Approximate values from a learned model for materials that may not exist (not first-principles results)

When Fe(110) on Ga2O3(11−20) (corundum structure) is calculated with ML-r2SCAN+rVV10 (remark: this method failed a lab check), the work of separation is 2.26 J/m².

When orthorhombic Co₂BPSe₆ in Pmn2₁, orthorhombic is calculated with ML-r2SCAN+rVV10, the estimated band gap is 0.44 eV.

When tetragonal Ba₂₁Cu₇ReW₂ in P4/mmm, tetragonal is calculated with ML-DFT-r2SCAN, the formation energy is 0.12 eV/atom.

We ran an ML model of a learned potential on a-Se₅₉As₂₇Ga₁₄ and found that its density is 4.42 g/cm³.

We ran ML-r2SCAN+rVV10 on orthorhombic BiMo₃Te₃ in Imma, orthorhombic and found that its plasma frequency is 1.96 eV.

We ran ML-r2SCAN with HSE06 band edges on F vacancy in Ba2SrC6O6F6 in R-3 (remark: further charges may be stable) and found that its transition level above valence band (0/-1) is 5.03 eV.

We ran ML-r2SCAN+rVV10 on amorphous Ta89Eu7Al4 oxynitride with 50% N (remark: a learned potential made the glass) and found that its formation energy is -2.15 eV/atom.

We ran ML-DFT-r2SCAN on a monoclinic Sr₂V₂Te₂O₁₁(012) slab in P2₁/m, monoclinic and found that its ionization energy is 6.80 eV.

When CdTe(110) with a CoAl overlayer is calculated with ML-DFT-r2SCAN, the interface energy is 1.38 J/m².

We ran ML-r2SCAN with HSE06 band edges on Nd incorporated on the Zn sublattice in monoclinic Ba₂ZnSi₂O₇ in C2/c, monoclinic (remark: further charges may be stable; 4f levels left out) and found that its transition level above valence band (+1/0) is 5.11 eV.

We ran an ML model of a dielectric-dependent hybrid+SOC on the NaSbO₃–CaHf₀.₅Ti₀.₅O₃ heterointerface (substrate: NaSbO₃(001)) (remark: this method failed a lab check) and found that its electron barrier from the first layer into the second is 1.95 eV.

We ran ML-r2SCAN+rVV10 on YAlO₃(001) (orthorhombic perovskite structure) covered by Os(0001) (remark: this method failed a lab check) and found that its work of separation is 1.71 J/m².